Machine-learning estimates, not calculations

Crystal  Functional  Ideal work of separation [J m⁻²]
Pnma Co2Si(100) on Im-3m Fe(110)  surrogate r2SCAN+rVV10  4.5